Estimated by a model fitted to DFT

wurtzite zinc(II) oxide (P63mc), substitutional Ga on the Zn site complexed with a Zn interstitial | ML-estimated HSE | E_bind (isolated defects minus complex) for Fermi energy at the conduction band edge: -0.55 eV
β-trisilicon tetranitride (P63/m), substitutional Na on the Si site complexed with the N vacancy | ML-predicted HSE | E_bind (isolated defects minus complex) for Na_Si′′′ + V_N′ ⇌ (Na_Si–V_N)′′′′: 0.19 eV